# Estimates from a network trained on simulations for real and hypothetical materials (not simulated directly)

Formula, Space group, Theory, Remark, Result
Na₄AgGe₄O₆, #216, ML-r2SCAN meta-GGA, -, compression modulus 57 GPa
"β-(AlₓGa₁₋ₓ)₂O₃ (x = 0.375)/β-(AlₓGa₁₋ₓ)₂O₃ (x = 0.75) interface, coherently strained to (001)-oriented β-AlGaO₃", -, an ML model of a dielectric-dependent hybrid + SOC, this method failed a lab check, VBO (β-Al₀.₇₅Ga₁.₂₅O₃ relative to β-Al₁.₅Ga₀.₅O₃) 0.22 eV
(001)-oriented GaZr₆N₃ surface, #11, an ML model of the study of adsorption in HSE06 (starting from r2SCAN+rVV10's structures), -, adsorption energy E_ads of CO calculated with the HSE06 hybrid functional -2.84 eV
Ba₆Mg₁₉Al₄, #1, ML-r2SCAN meta-GGA, -, E_form -0.08 eV atom⁻¹